Surrogate-model predictions

Task: estimate the estimated r2SCAN+rVV10 result for a film of hexagonal Ti(10-11) on tetragonal YB4(100).
Answer: work of separation 3.45 J/m²

Task: estimate the estimated r2SCAN+rVV10 result for a film of bcc W(100) on orthorhombic Ag3Sn(100).
Answer: work of separation 3.2 J/m²

Task: estimate the estimated r2SCAN+rVV10 result for Ir(111) bonded to Li2O(110) (remark: this method failed a lab check: a work of adhesion's change between two substrates).
Answer: work of separation 1.46 J/m²

Q: What does estimated r2SCAN+rVV10 give for a film of trigonal Te(10-10) on tetragonal LuPO4(100)?
A: The work of separation is 0.33 J/m².

Q: What does estimated r2SCAN+rVV10 give for a film of hexagonal WC(11-20) on orthorhombic CsCuO(010) (remark: this method failed a lab check: work of separation)?
A: The work of separation is 0.62 J/m².

Q: What does estimated r2SCAN+rVV10 give for a film of tetragonal TiSb2(110) on hexagonal YCu5(10-10)?
A: The work of separation is 2.19 J/m².

Task: estimate the estimated r2SCAN+rVV10 result for P63/mmc TaS2(0001) on Fd-3m Ge(111) (remark: this method failed a lab check: work of separation).
Answer: work of separation 1.05 J/m²

Q: What does estimated r2SCAN+rVV10 give for a film of orthorhombic Hf3AlN(021) on wolframite InNbO4(010) (remark: this method failed a lab check: work of separation)?
A: The work of separation is 2.87 J/m².

Task: estimate the estimated r2SCAN+rVV10 result for a film of hexagonal Ru(10-10) on tetragonal Zr3Ge(100).
Answer: work of separation 4.79 J/m²

Task: estimate the estimated r2SCAN+rVV10 result for a film of cubic PtAl(110) on rhombohedral RbLuS2(0001) (remark: this method failed a lab check: work of separation).
Answer: work of separation 0.39 J/m²

Q: What does estimated r2SCAN+rVV10 give for a film of cubic RhSi(110) on cubic CsPbF3(110) (remark: this method failed a lab check: work of separation)?
A: The work of separation is 0.9 J/m².

Task: estimate the estimated r2SCAN+rVV10 result for a film of hexagonal Hf5Ge3(10-11) on orthorhombic LaScO3(111) (remark: this method failed a lab check: work of separation).
Answer: work of separation 2.2 J/m²

Q: What does estimated r2SCAN+rVV10 give for Immm V3B4(001) on R-3m Ba3As2O8(0001) (remark: this method failed a lab check: work of separation)?
A: The work of separation is 0.65 J/m².

Task: estimate the estimated r2SCAN+rVV10 result for Ce(001) bonded to Sc-ended ScB2(11−21) (remark: this method has passed no lab check, and failed one on pairs that react).
Answer: work of separation 2.17 J/m²

Task: estimate the estimated r2SCAN+rVV10 result for La(111) bonded to B-ended MgB2(10−14) (remark: this method has passed no lab check, and failed one on pairs that react).
Answer: work of separation 2.48 J/m²

Task: estimate the estimated r2SCAN+rVV10 result for a film of α-AlAsO4(01-12) on rhombohedral NaHF2(01-12).
Answer: work of separation 0.79 J/m²

Task: estimate the estimated r2SCAN+rVV10 result for Fd-3m Si(100) on P63/mmc WS2(0001).
Answer: work of separation 0.52 J/m²

Q: What does estimated r2SCAN+rVV10 give for Fd-3m LaRh2(100) on P-3m1 Ta2C(0001)?
A: The work of separation is 4.33 J/m².

Task: estimate the estimated r2SCAN+rVV10 result for a film of chalcopyrite MgGeP2(110) on cubic NaF(100).
Answer: work of separation 0.4 J/m²

Task: estimate the estimated r2SCAN+rVV10 result for a film of hexagonal Tc(0001) on hexagonal Tb(10-11).
Answer: work of separation 3.48 J/m²

Task: estimate the estimated r2SCAN+rVV10 result for a film of cubic YH2(110) on monoclinic Ta2Te3(20-1).
Answer: work of separation 1.24 J/m²

Q: What does estimated r2SCAN+rVV10 give for a film of hexagonal Mg(10-10) on tetragonal Ba4As2O(001) (remark: this method failed a lab check: work of separation)?
A: The work of separation is 0.96 J/m².

Task: estimate the estimated r2SCAN+rVV10 result for Cmce Ga(111) on I4/mmm TiH2(101).
Answer: work of separation 1.59 J/m²

Q: What does estimated r2SCAN+rVV10 give for P6/mmm YB2(11-20) on P21/c Ba2Bi2O5(10-1) (remark: this method failed a lab check: work of separation)?
A: The work of separation is 1.81 J/m².

Q: What does estimated r2SCAN+rVV10 give for a film of tetragonal InBi(001) on cubic ScPt3(111)?
A: The work of separation is 1.85 J/m².

Task: estimate the estimated r2SCAN+rVV10 result for a film of hexagonal ZrB2(11-20) on C15 MgCu2(100).
Answer: work of separation 3.23 J/m²

Q: What does estimated r2SCAN+rVV10 give for P4/mmm BaNb4O6(001) on P-43m Cu3TaSe4(100) (remark: this method failed a lab check: work of separation)?
A: The work of separation is 1.24 J/m².

Task: estimate the estimated r2SCAN+rVV10 result for a film of orthorhombic Ru5Si3(110) on cubic CdTe(110) (remark: this method failed a lab check: work of separation).
Answer: work of separation 1.73 J/m²

Q: What does estimated r2SCAN+rVV10 give for a film of trigonal Sc2C(01-11) on hexagonal YGa2(0001)?
A: The work of separation is 2.27 J/m².

Task: estimate the estimated r2SCAN+rVV10 result for a film of B2 TbMg(110) on hexagonal YB2(10-10).
Answer: work of separation 3.08 J/m²

Q: What does estimated r2SCAN+rVV10 give for a film of hexagonal MgB2(10-11) on tetragonal Nb5Te4(110)?
A: The work of separation is 1.1 J/m².

Q: What does estimated r2SCAN+rVV10 give for I4/m Nb5Se4(110) on P6/mmm MgB2(10-11)?
A: The work of separation is 1.48 J/m².